# Machine-learning estimates for known or invented materials

CuGa<sub>2</sub>Zn<sub>3</sub>Ti<sub>4</sub> in Amm2
functional: ML-r2SCAN
ρ × λ (best axis): 16 ×10⁻¹⁶ Ω m²

Li4Au2InSn in I-42d
functional: ML-r2SCAN
Young's modulus of elasticity: 66 GPa

Cs2FrNa2ReO6 in C2/m
functional: ML-r2SCAN
band gap E<sub>g</sub> neglecting spin-orbit coupling (r2SCAN): 2.6 eV

DyCo2Ge2 in Amm2
functional: ML-r2SCAN
remark: probably metallic, and in good metals electrons carry most of the heat
minimum lattice contribution to the thermal conductivity: 0.9 W m⁻¹ K⁻¹

Ir<sub>6</sub>ScW in P-6m2
functional: ML-r2SCAN
interband contribution to ε<sub>2</sub> at 1.5 eV: 29

WAu<sub>4</sub>Nb<sub>5</sub> in P4/mmm
functional: ML-r2SCAN
density of states at the Fermi energy: 0.8 per eV per atom

RbB2Sb3 in Pnma, Br on Sb's site
functional: ML-HSE06
remark: further charges may be stable
trap depth E<sub>c</sub> − E<sub>t</sub> (0/-1): 0.4 eV

AlAg<sub>2</sub>Sr in Cmcm
functional: ML-r2SCAN
ρ × λ (best axis): 13 ×10⁻¹⁶ Ω m²